{"formula": "In2TaO5", "sg": "P-1", "case": "interstitial Au", "xc": "an ML model of the study of a defect (r²SCAN, against HSE06's band edges)", "remark": "further charges may be stable", "formation energy of the defect with the Fermi level at mid-gap, under growth conditions that favour it [eV]": 2.3}
{"formula": "HfZnAg2S4", "sg": "I-4, no. 82", "case": "Zn-on-Ag antisite defect, growth conditions giving the lowest defect formation energy", "xc": "ML-r²SCAN with HSE06 band edges", "remark": "further charges may be stable", "formation energy for EF in the middle of the band gap [eV]": 0.7}
{"formula": "Sr7Hf(BO3)6", "sg": "R-3", "case": "H on O's site, in the growth that favours it most", "xc": "ML-r²SCAN with HSE06 band edges", "remark": "further charges may be stable", "formation energy for EF in the middle of the band gap [eV]": 1.2}
{"formula": "strontium acetylide (SrC2)", "sg": "I4/mmm, no. 139", "case": "C monovacancy, growth conditions giving the lowest defect formation energy", "xc": "ML-r²SCAN with HSE06 band edges", "remark": "further charges may be stable", "formation energy for EF in the middle of the band gap [eV]": 2.0}
{"formula": "Sn2GeO6", "sg": "Pnnm, no. 58", "case": "Sn monovacancy, growth conditions giving the lowest defect formation energy", "xc": "ML-r²SCAN with HSE06 band edges", "remark": "further charges may be stable", "formation energy for EF in the middle of the band gap [eV]": 8.3}
{"formula": "La3SbO3", "sg": "C2/m, no. 12", "case": "Sb self-interstitial, growth conditions giving the lowest defect formation energy", "xc": "ML-r²SCAN+rVV10 with HSE06 band edges", "remark": "further charges may be stable", "formation energy for EF in the middle of the band gap [eV]": 2.0}
{"formula": "Ge2SeS", "sg": "Pmc21, no. 26", "case": "Al-for-Ge substitution, growth conditions giving the lowest defect formation energy", "xc": "ML-r²SCAN+rVV10 with HSE06 band edges", "remark": "further charges may be stable", "formation energy for EF in the middle of the band gap [eV]": 1.6}
{"formula": "Sb6Se7", "sg": "P21/m, no. 11", "case": "N-for-Se substitution, growth conditions giving the lowest defect formation energy", "xc": "ML-r²SCAN+rVV10 with HSE06 band edges", "remark": "further charges may be stable", "formation energy for EF in the middle of the band gap [eV]": 2.2}
{"formula": "CsK2Sb", "sg": "Fm-3m", "case": "Sm on K's site, in the growth that favours it most", "xc": "ML-r²SCAN+rVV10 with HSE06 band edges", "remark": "further charges may be stable", "formation energy for EF in the middle of the band gap [eV]": 0.8}
{"formula": "hilgardite-type Ba2B5O9Cl", "case": "B monovacancy, growth conditions giving the lowest defect formation energy", "xc": "ML-r²SCAN with HSE06 band edges", "remark": "further charges may be stable", "formation energy for EF in the middle of the band gap [eV]": 3.1}
{"formula": "Bi7InSr5Ba4", "sg": "P1, no. 1", "case": "Ba monovacancy, growth conditions giving the lowest defect formation energy", "xc": "ML-r²SCAN+rVV10 with HSE06 band edges", "remark": "further charges may be stable", "formation energy for EF in the middle of the band gap [eV]": 1.5}
{"formula": "antifluorite diberyllium carbide", "case": "Li interstitial, growth conditions giving the lowest defect formation energy", "xc": "ML-r²SCAN with HSE06 band edges", "remark": "further charges may be stable", "formation energy for EF in the middle of the band gap [eV]": 2.8}